rhombohedral ordered Ti4Mo0.5W0.5C4N in R3, no. 146 / ML-r²SCAN / plasma energy ħω_p 3.9 eV
orthorhombic Mn6Ag5 intermetallic in Ibam, no. 72 / ML-r²SCAN / plasma energy ħω_p 3.3 eV
CoB in P63/mmc / ML-r²SCAN / plasma energy ħω_p 3.6 eV
Zr18V3Cu2Re9Au4 in R3m / ML-r²SCAN / plasma energy ħω_p 2.0 eV